ML estimates for materials that may not exist (not simulated directly).

Q: What does ML-r²SCAN give for monoclinic GaAuY4 [C2/c]?
A: The plasma energy ħω_p is 2.01 eV.

Task: estimate the ML-r2SCAN+rVV10, from the Fermi surface result for tetragonal RhV8NiTe8 [P-42m].
Answer: average plasma frequency 1.10 eV

Task: estimate the ML-r²SCAN result for hexagonal BeTbGe [P6_3/mmc].
Answer: plasma energy ħω_p (r2SCAN) 4.09 eV

Q: What does ML-r²SCAN give for tetragonal CoMnTi2 [P4/mmm]?
A: The plasma energy ħω_p is 3.88 eV.

Q: What does ML-r²SCAN give for orthorhombic Pd17AlNb12Sc2 [I2_12_12_1]?
A: The plasma energy ħω_p (r2SCAN) is 3.37 eV.

Q: What does ML-r²SCAN give for orthorhombic Al5Ni3Sc2 [Cmc2_1]?
A: The plasma energy ħω_p (r2SCAN) is 3.48 eV.

Task: estimate the ML-r²SCAN result for rhombohedral Ag3Mg3Zr2 [R3m].
Answer: plasma energy ħω_p 3.44 eV

Task: estimate the ML-r²SCAN result for monoclinic Al3ZnSr3 [C2/m].
Answer: plasma energy ħω_p 2.65 eV